BaSr3Pb2 (Pmc21); ML-r2SCAN meta-GGA; static dielectric constant ε0: 26.3
Zr3BN2 (Immm); ML-r²SCAN, quasi-harmonic to first order; mean linear thermal expansion coefficient at 300 K from r2SCAN: 6.4 ppm/K
Cs5AuBr4 (P-4m2); ML-r²SCAN+rVV10; conduction-band effective mass: 0.66 m₀
amorphous Hf44Nb39Sc17 oxide; ML-r²SCAN with HSE06's shift (remark: a learned potential made the glass; this method failed a lab check); estimated optical band gap (Tauc): 4.39 eV
Cu4MgO3 (021) (Pmm2); ML-r2SCAN meta-GGA; workfunction: 4.63 eV
Ta6InSb (Pm-3), neutral V_In, indium chemical potential at its upper limit; ML-r2SCAN meta-GGA; defect formation energy: 3.31 eV
Li5Al3Si20As2O50 (P-1); ML-r2SCAN meta-GGA; bulk modulus: 45.2 GPa
Fm-3m HfO2(111) on P21/c Ba2TiO4(10-1); ML-r²SCAN+rVV10 (remark: this method failed a lab check); ideal work of separation: 1.40 J m-2
Hf2AuZn6 (P-3m1); ML-r²SCAN+D4; bulk modulus: 123 GPa
CoAsS(120)/ZnGa2O4(100) heterojunction; ML-r²SCAN+rVV10 with HSE06 band edges; barrier height for holes going from CoAsS to ZnGa2O4: 2.70 eV
glassy silicon-nitrogen (45 at.% Si and 55 at.% N, mass density 2.854 g cm⁻³); ML-r²SCAN+rVV10 (remark: a learned potential made the glass); E: 242 GPa
ZnHfO3 (R-3), O migration by the vacancy mechanism, charge: -2, path: the easiest; ML-HSE06 on a learned potential's paths; Em: 0.73 eV
In2BIr3S9 (C2/m); ML-PBE0; static dielectric constant ε0: 12.2
AgNdS2 (R-3m); ML-HSE06 hybrid DFT; high-frequency relative permittivity: 6.09
glassy ZnInWOx (Zn:In:W = 79:14:7); ML-r²SCAN+rVV10 (remark: a learned potential made the glass); ρ: 6.07 g/cm3
Ba2Ru3O8 (C2/m); ML-r2SCAN meta-GGA (remark: without LO-TO splitting); highest-frequency Γ mode without LO–TO splitting: 636 cm⁻¹
MnBi7B21O44 (P-1); ML-r2SCAN meta-GGA; estimated VBM–CBM gap: 1.58 eV
Li2BCo3O8 (P-1); ML-r²SCAN+U; bulk modulus: 140 GPa
Zn2Sn2Sb3P (C2); ML-HSE06 hybrid DFT; estimated VBM–CBM gap: 0.59 eV
LiRuZnSb (100) (F-43m); an ML model of the study of adsorption in HSE06+D4 (starting from r²SCAN's structures); N adsorption energy (HSE06+D4): 0.32 eV
ZrFe2 contact to c-BN(001); ML-r²SCAN with HSE06 band edges (remark: this method failed a lab check); ΦBn: 3.43 eV
K4AgBiSe (R3m), neutral V_Ag, silver chemical potential at its upper limit; ML-r²SCAN+rVV10; defect formation energy: 0.44 eV
Sn7Ge3 (C2/m), (113) surface; ML-r2SCAN meta-GGA; workfunction: 4.43 eV
Na3Ca6Al(PS4)6 (R-3c); ML-r2SCAN meta-GGA; bulk modulus: 28.9 GPa
SmRh(110)/Ga7Te10(01-12) interface; ML-r²SCAN+rVV10 with HSE06 band edges (remark: this method failed a lab check; 4f levels left out); ΦBn: 0.70 eV
PaHfW (P3m1); ML-r2SCAN meta-GGA; bulk modulus: 142 GPa
glassy Si-Al-La-Y-O-N (cation ratio Si:Al:La:Y = 59:33:4:4, N/(N+O) = 0.06); an ML model of a learned potential; ρ: 2.75 g/cm3
AgCuI2 (Ibam); ML-HSEsol (remark: without LO-TO splitting); highest-frequency Γ mode without LO–TO splitting: 172 cm⁻¹
Zr6CuSb2 (P-62m); ML-r2SCAN meta-GGA; modulus of rigidity: 65 GPa
TaNb2C3 (10-12) (P-3m1); ML-r2SCAN meta-GGA; workfunction: 3.63 eV
GaAs0.875P0.125/In0.1875Al0.0625Ga0.75As0.8125P0.1875 heterojunction, (001) orientation, at the in-plane lattice constant of GaAs; ML-HSE06+SOC (remark: this method failed a lab check); barrier height for holes going from GaAs0.875P0.125 to In0.1875Al0.0625Ga0.75As0.8125P0.1875: 0.02 eV
Ho8CP6 (Fm-3m); ML-r²SCAN, quasi-harmonic to first order; mean linear thermal expansion coefficient at 300 K from r2SCAN: 8.5 ppm/K